{"formula": "NiBe2GaTe4", "sg": "I-42m", "case": "at 300 K", "xc": "ML-r2SCAN+rVV10", "isotopically pure lattice thermal conductivity [W m⁻¹ K⁻¹]": 17.0}
{"formula": "FeCaLiF6", "sg": "P-1, #2", "case": "300 K", "xc": "ML-r²SCAN", "isotopically pure lattice thermal conductivity [W m⁻¹ K⁻¹]": 2.29}
{"formula": "SnRbCsCl4", "sg": "I4mm, #107", "xc": "ML-r2SCAN+rVV10", "isotopically pure average lattice thermal conductivity at room temperature (r2SCAN, BTE) [W m⁻¹ K⁻¹]": 0.52}
{"formula": "ScYO2Se", "sg": "P2_1/m, #11", "case": "300 K", "xc": "ML-r²SCAN", "isotopically pure lattice thermal conductivity [W m⁻¹ K⁻¹]": 7.9}
{"formula": "In2TeSe2", "sg": "I4_1md, #109", "xc": "ML-r2SCAN+rVV10", "isotopically pure average lattice thermal conductivity at room temperature (r2SCAN, BTE) [W m⁻¹ K⁻¹]": 1.24}
{"formula": "Zn2P2O6", "sg": "R-3", "case": "at 300 K", "xc": "ML-r2SCAN+rVV10", "isotopically pure lattice thermal conductivity [W m⁻¹ K⁻¹]": 2.82}
{"formula": "Lu4RuGe2O12", "sg": "P-1", "xc": "ML-r²SCAN", "isotopically pure average lattice thermal conductivity at room temperature (r2SCAN, BTE) [W m⁻¹ K⁻¹]": 5.5}
{"formula": "Ga2In2Al2Sb3As3", "sg": "C2/c, #15", "case": "300 K", "xc": "ML-r2SCAN+rVV10", "isotopically pure lattice thermal conductivity [W m⁻¹ K⁻¹]": 9.0}
{"formula": "Ba2Sr3H10", "sg": "C2/m", "xc": "ML-r²SCAN", "isotopically pure average lattice thermal conductivity at room temperature (r2SCAN, BTE) [W m⁻¹ K⁻¹]": 4.2}
{"formula": "Zn2HgO3", "sg": "Cmc2_1, #36", "case": "300 K", "xc": "ML-r2SCAN+U", "isotopically pure lattice thermal conductivity [W m⁻¹ K⁻¹]": 2.46}
{"formula": "Al3NbMg3O10", "sg": "C2/m, #12", "case": "300 K", "xc": "ML-r²SCAN", "isotopically pure lattice thermal conductivity [W m⁻¹ K⁻¹]": 11.4}
{"formula": "Sc2In4O9", "sg": "Pcca", "case": "at 300 K", "xc": "ML-r²SCAN", "isotopically pure lattice thermal conductivity [W m⁻¹ K⁻¹]": 7.9}